| compound | symmetry | system | functional | remark | result |
|---|---|---|---|---|---|
| Fm-3m TiN(100)/F-43m ScNiSb(110) | - | - | ML-r2SCAN+rVV10 with HSE06 band edges | this method failed a lab check | n-type SBH 0.37 eV |
| film of Cmc21 Al4CO4(010) on Amm2 BaTiO3(010) | - | - | ML-r2SCAN+rVV10 with HSE06 band edges | - | barrier height for holes going from the film to the substrate 0.46 eV |
| Zn9Te6S5 | Cc | - | ML-r²SCAN | - | high-frequency dielectric constant 7.70 |
| MnNiGe | P63/mmc | (11-24) surface | ML-r²SCAN | - | work function φ 4.47 eV |